* Cu3TaS4 (P-43m), As on S's site: ML-HSE06 (remark: further charges may be stable) E(0/-) - E_VBM 1.06 eV